Learned estimates of DFT results for real and hypothetical materials (not first-principles results).

Calculations on Li2Se2 (Immm) with ML-r²SCAN yield a m* (hole polaron) of 1.13 m₀. Calculations on K4RaGe9P12S4 (P2) with ML-r2SCAN+rVV10 and r2SCAN yield a m* (hole polaron) of 1.72 m₀. Calculations on CsLi$_2$AlO$_3$ (Ama2) with ML-r²SCAN yield a m* (hole polaron) of 12.5 m₀. With ML-r²SCAN, we obtain for LiMgP (P$\bar{6}$2m) a m* (hole polaron) of 0.72 m₀. Calculations on Ca$_2$ZrTiHf$_2$O$_{10}$ (P$\bar{1}$) with ML-r²SCAN yield a m* (hole polaron) of 8.3 m₀. Calculations on Na2ZrO3 (C2/c) with ML-r²SCAN yield a m* (hole polaron) of 9.3 m₀. With ML-r²SCAN, we obtain for Sr$_3$AlAs$_3$ (Pnma) a m* (hole polaron) of 0.77 m₀. Calculations on Na$_3$AlCd$_6$B$_2$Se$_{12}$ (I$\bar{4}$2m) with ML-r²SCAN yield a m* (hole polaron) of 1.45 m₀. Calculations on Bi6SO12 (Pcca) with ML-r²SCAN yield a m* (hole polaron) of 4.9 m₀. Calculations on MgN (P4$_2$/mnm) with ML-r²SCAN yield a m* (hole polaron) of 2.41 m₀. With ML-r²SCAN, we obtain for ScBe$_2$Al$_2$ZnSi$_3$As$_9$ (C2) a m* (hole polaron) of 0.44 m₀. Calculations on LaBi$_2$O$_4$Cl (R3) with ML-r²SCAN yield a m* (hole polaron) of 6.3 m₀. With ML-r²SCAN, we obtain for Ho3CuSiS7 (P63) a m* (hole polaron) of 1.69 m₀. With ML-r²SCAN, we obtain for MgScNH2 (P3m1) a m* (hole polaron) of 0.97 m₀. With ML-r2SCAN+rVV10 and r2SCAN, we obtain for Sr$_6$SSe$_5$ (R3) a m* (hole polaron) of 1.22 m₀. With ML-r²SCAN, we obtain for LiHoS$_2$ (R$\bar{3}$m) a m* (hole polaron) of 1.86 m₀. With ML-r²SCAN, we obtain for LiRaB$_3$S$_6$ (Cc) a m* (hole polaron) of 4.7 m₀. Calculations on Lu11Y5S24 (C2) with ML-r²SCAN yield a m* (hole polaron) of 1.50 m₀. With ML-r2SCAN+rVV10 and r2SCAN, we obtain for Sn(SDyN)$_2$ (P$\bar{1}$) a m* (hole polaron) of 1.17 m₀. With ML-r2SCAN+rVV10 and r2SCAN, we obtain for KLiAgSbS$_4$ (P$\bar{4}$2$_1$m) a m* (hole polaron) of 1.47 m₀. Calculations on Pb$_5$Tc$_2$O$_{12}$ (Cmcm) with ML-r²SCAN yield a m* (hole polaron) of 4.5 m₀. Calculations on NbB3SeI12 (Cmc21) with ML-r2SCAN+rVV10 and r2SCAN yield a m* (hole polaron) of 2.50 m₀. Calculations on Na2Ho3AgSe6 (P3) with ML-r2SCAN+rVV10 and r2SCAN yield a m* (hole polaron) of 1.24 m₀. Calculations on BeGeSi2As2 (Cmc21) with ML-r²SCAN yield a m* (hole polaron) of 0.294 m₀.